These notes report only estimates from a machine-learned model of what the named methods would give, not calculations or measurements. Some random noise has been added.

Result for Be on the Ge sublattice at the Li/Ge(110) interface (remark: an idealized interface), estimated r2SCAN level, dopant segregation energy: -1.4 eV.
The predicted film-substrate work of separation (including relaxation, with the impurity remaining on the surface where it is more stable) for the Ag(001)/rutile-type SnO2(101) junction incorporating S at a coverage of 1/3 ML (remark: this method failed a lab check: a work of adhesion's change between two substrates), using estimated r2SCAN+rVV10, is 1.05 J/m2.
For the Li interstitial and Pd on the Sn sublattice side by side in litharge-type SnO, estimated HSE06 gives the association energy (energy released on pairing, with all species neutral) as 2.5 eV.
The table lists the estimated HSE06 pairwise binding energy for a substitutional Li atom and the Al-on-Ge substitution in adjacent positions in the Ge lattice (remark: all defects neutral) as 1.0 eV.
Within estimated HSE06, the binding energy (drop in energy from two distant neutral defects to one neutral pair) for zinc-blende ZnS containing O occupying one S site and a single B atom replacing Zn as nearest neighbours comes to 1.2 eV.
The estimated HSE06 value of the binding energy (separated minus paired, all defects neutral) for the nearest-neighbour configuration of Zn substituting for Al and an interstitial B atom in LaAlO3 (R-3c) is about 5.4 eV.
Based on estimated r2SCAN, the segregation energy (energy change on moving the dopant from inside the semiconductor to its most stable interface site) for Se at a site normally held by Si located at the SiGe(001)/Mo boundary (remark: an idealized interface) is estimated at -2.4 eV.
For zinc-blende BAs with the Zn-on-B substitution sitting right next to a single Te atom replacing As, the estimated HSE06 association energy (energy released on pairing, with all species neutral) is 2.13 eV.
Property: vacancy-dopant cluster binding energy (amount by which the neutral cluster lies below all its isolated neutral parts); system: the dopant-decorated vacancy CAlV in germanium; estimated HSE06 value: 0.7 eV.
For reference, the estimated HSE06 neutral-pair binding energy for a complex of Na at an interstitial site and the Ni_Si substitutional defect at nearest-neighbour separation in Si is about 1.1 eV.
For reference, the estimated HSE06 neutral complex binding energy for a defect pair in Ge with substitutional vanadium next to a substitutional P atom is about 1.2 eV.
[estimated r2SCAN] The work of separation (relaxed, with the impurity staying on whichever surface gives the lower energy) for the Os(0001)/ZrO2-ended BaZrO3(001) (cubic perovskite structure) stack with 0.76 ML of S between the layers (remark: not checked against measurements) is 0.0 J/m².
The estimated HSE06 functional places the binding energy (separated minus paired, all defects neutral) for Pd at an interstitial site and Pt substituting for C in adjacent positions in the C (Fd-3m) lattice at 3.5 eV.
What does estimated HSE06 give for the pairing energy (isolated neutral defects minus neutral pair, positive if bound) of C on the O sublattice with one Ru atom in an interstitial position as its nearest neighbour in quartz-type GeO2? about 5.3 eV.
The estimated r2SCAN data give the interface segregation energy (lowest-energy interface site minus semiconductor bulk site) for an extra Al atom between lattice sites at the amorphous Hf0.7Ga0.3O1.85/SiGe3(001) interface (remark: an idealized interface; a learned potential made the glass) as -5.0 eV.
According to estimated HSE06, the neutral complex binding energy for monolayer MoSe2 containing a single Zn atom replacing Mo and a single Ta adatom as nearest neighbours equals 3.0 eV.
